A fitted model's guesses for materials that may not exist:

Compound	Space group	Case	Functional	Remark	Result
ThS2	Pnma	-	ML-r2SCANh	-	formation energy -2.31 eV atom⁻¹
tetragonal ZnAs₂ (001)/Sr₂NI (0001)	-	-	ML-r2SCAN+rVV10 with HSE06 band edges	-	Ev(film) - Ev(substrate) 1.02 eV
monoclinic silicon diarsenide (SiAs₂)	P2₁/c	pair of As_Si and Si_As antisite defects, charge: 0	ML-r2SCAN meta-GGA	-	energy cost of swapping two nearby atoms 1.45 eV
orthorhombic osmium disilicide (OsSi₂)	Cmce	Hᵢ defect	an ML model of the study of a defect (r2SCAN, against HSE06's band edges)	further charges may be stable	mid-gap defect formation energy in the most favourable chemical-potential limit 1.42 eV
monoclinic Mg1 Ni1 O8 Ti3	Pc	-	ML-r2SCAN meta-GGA	-	electron band mass 5.3 m₀
Nb2Se on 6H-SiC(0001)	-	-	ML-r2SCAN meta-GGA	-	interfacial energy per unit area (γ_int) 1.62 J m⁻²
monoclinic F1 Gd1 O3 S1	P2₁/m	Fᵢ diffusion, ion charge: -1, path: the easiest	ML-r2SCAN on a learned potential's paths	-	diffusion barrier 0.32 eV
FeTi7	P-6m2	Ti and Fe on each other's sites, charge: 0	ML-r2SCAN meta-GGA	-	energy cost of swapping two nearby atoms 0.46 eV
amorphous Si₇₁B₂₀O₉ (ρ = 2.502 g/cm³)	-	-	ML-r2SCAN+rVV10	a learned potential made the glass	energy of formation ΔEf -0.04 eV atom⁻¹
monoclinic In4 K3 Rb1 S8	P2₁	-	ML-r2SCAN+rVV10	-	formation energy -1.14 eV atom⁻¹
a-Al₂O₃–crystalline HfTi interface	-	-	ML-r2SCAN meta-GGA	a learned potential made the glass; this method failed a lab check	EWF 3.60 eV
Ti6FeGe2	P-62m	Ge and Ti on each other's sites, charge: 0	ML-r2SCAN meta-GGA	-	energy cost of swapping two nearby atoms 2.33 eV